Values estimated by a neural network for possibly hypothetical materials (not calculations)

Formula  Method  Unrelaxed work of adhesion [J/m^2]
VTe2/ML phosphorene  ML-r2SCAN+rVV10  0.3
monolayer SnSe2 on ZrSiSe  ML-r2SCAN+rVV10  0.2